Q: What does ML-DFT (r2SCAN) give for an amorphous SiO$_2$/HfO$_2$ gate stack with 50% Ge–50% Sn oxide dipole layer (remark: a learned potential made the glass; this method failed a lab check; the HfO2 is largely crystalline)?
A: The gate threshold voltage shift is -0.06 V.

Q: What does ML-DFT (r2SCAN) give for amorphous SiO2/HfO2 with an oxide layer of 50% B and 50% Nb, at 3.6×10¹⁴ cations/cm² (remark: a learned potential made the glass; this method failed a lab check; the HfO2 is largely crystalline)?
A: The gate threshold voltage shift is -0.19 V.

Q: What does ML-DFT (r2SCAN) give for an amorphous SiO$_2$/HfO$_2$ gate stack with 50% Sc–50% Mg oxide dipole layer (remark: a learned potential made the glass; this method failed a lab check; the HfO2 is largely crystalline)?
A: The gate threshold voltage shift is -0.26 V.

Q: What does ML-DFT (r2SCAN) give for amorphous SiO2/HfO2 with an oxide layer of 75% Li and 25% Ge (remark: a learned potential made the glass; this method failed a lab check; the HfO2 is largely crystalline)?
A: The gate threshold voltage shift is -0.71 V.